Machine-learning estimates, not calculations

ML-predicted HSE run on ordered Hf0.5Zr0.5O2 (Pc), Si on the Zr site adjacent to Sc on the Hf site (Si(Zr)–Sc(Hf)), an ordered alloy (remark: shallow levels aren't counted) finished: transition level above valence band (0/-1) = 1.14 eV
ML-predicted HSE run on alpha-quartz SiO2, Zn on the Si site adjacent to Sn on the Si site (Zn(Si)–Sn(Si)) (remark: shallow levels aren't counted) finished: transition level above valence band (0/-1) = 2.03 eV